crystal & theory & remark & valence band offset E$_{v}$(film) − E$_{v}$(substrate) [eV] \\
\hline
Bi$_{2}$Te$_{2}$S(0001)/KCuO$_{2}$(010) heterointerface & ML-r²SCAN+rVV10 with HSE06 band edges & - & 0.2 \\
ZnAl$_{2}$S$_{4}$(111)/KNbO$_{3}$(010) heterointerface & ML-r²SCAN+rVV10 with HSE06 band edges & - & 2.0 \\
RbHoO$_{2}$(10$\bar{1}$4)/SnO$_{2}$(110) heterointerface, fit 2 & ML-r²SCAN+rVV10 with HSE06 band edges & 4f levels left out & 1.5 \\
ZrS$_{2}$(0001)/TiS$_{3}$(101) heterointerface & ML-r²SCAN+rVV10 with HSE06 band edges & - & -1.0 \\
LaOCl(001)/Ge(100) heterointerface, fit 4 & ML-r²SCAN+rVV10 with HSE06 band edges & - & -3.4 \\
GdTaO$_{4}$(010)/CuInSe$_{2}$(110) heterointerface & ML-r²SCAN+rVV10 with HSE06 band edges & 4f levels left out & -3.3 \\
Er$_{2}$O$_{2}$Se(01$\bar{1}$1)/BP(110) heterointerface & ML-r²SCAN+rVV10 with HSE06 band edges & 4f levels left out & -0.6 \\
Pmmm KAuO2(010) on F-43m GaAs(100) & ML-r²SCAN+rVV10 with HSE06 band edges & - & -1.9 \\
Fd-3m MgAl2O4(110) on P4/nmm BaHBr(001) & ML-r²SCAN+rVV10 with HSE06 band edges & - & -1.8 \\
cubic ZnS(110)/SrIn$_{2}$O$_{4}$(101) heterointerface, fit 2 & ML-r²SCAN+rVV10 with HSE06 band edges & - & 1.4 \\
Na$_{2}$O(111)/Dy$_{2}$O$_{2}$Te(103) heterointerface & ML-r²SCAN+rVV10 with HSE06 band edges & 4f levels left out & -1.7 \\
SiGe(110)/BaTe$_{3}$(101) heterointerface & ML-r²SCAN+rVV10 with HSE06 band edges & - & 0.7 \\
CdO(100)/CaF$_{2}$(110) heterointerface & ML-r²SCAN+rVV10 with HSE06 band edges & - & 3.4 \\
Pnnm CaBr2(010) on R-3c Al2O3(0001) & ML-r²SCAN+rVV10 with HSE06 band edges & - & 1.2 \\
CsAu(100)/GaAs(110) heterointerface & ML-r²SCAN+rVV10 with HSE06 band edges & - & -0.5 \\
Pb$_{2}$ZrTiO$_{6}$(110) [perovskite (100)]/P$_{2}$Se$_{3}$(010) (P2$_{1}$/c) heterointerface & ML-r²SCAN+rVV10 with HSE06 band edges & - & 0.3 \\
CdF$_{2}$(110)/Sc$_{2}$O$_{3}$(110) heterointerface & ML-r²SCAN+rVV10 with HSE06 band edges & - & -2.1 \\
Mg$_{2}$NF(001)/GaP(110) heterointerface & ML-r²SCAN+rVV10 with HSE06 band edges & - & -0.7 \\
SrMoO$_{4}$(112)/ZnO(0001)A heterointerface, fit 2 & ML-r²SCAN+rVV10 with HSE06 band edges & - & -1.3 \\
ZnP$_{2}$(001)/ZnO(10$\bar{1}$0) heterointerface & ML-r²SCAN+rVV10 with HSE06 band edges & - & 1.6 \\
Rb$_{2}$Se(111)/CaMg$_{2}$Sb$_{2}$(10$\bar{1}$1) heterointerface & ML-r²SCAN+rVV10 with HSE06 band edges & - & -1.7 \\
Fd-3m MgIn2S4(100) on 4H SiC(11-20) & ML-r²SCAN+rVV10 with HSE06 band edges & - & -0.6 \\
WSe$_{2}$(0001)/Cu$_{3}$TaS$_{4}$(110) heterointerface & ML-r²SCAN+rVV10 with HSE06 band edges & - & 0.0 \\
SiB$_{3}$(010)/Si(110) heterointerface & ML-r²SCAN+rVV10 with HSE06 band edges & - & -0.7 \\